Values estimated by a neural network (not first-principles results):

At the ML-r2SCAN+rVV10 level, Pd(100)/Bi₂Te₃ monolayer shows an unrelaxed interfacial cleavage energy of 2.42 J m⁻².

According to ML-r2SCAN+rVV10, monolayer SnSe2 on NiSi2(111) has an unrelaxed interfacial cleavage energy of 0.91 J m⁻².

According to ML-r2SCAN+rVV10, Rh(100)/ZrNCl monolayer has an unrelaxed interfacial cleavage energy of 0.54 J m⁻².

At the ML-r2SCAN+rVV10 level, W(100)/PtTe₂ monolayer shows an unrelaxed interfacial cleavage energy of 3.24 J m⁻².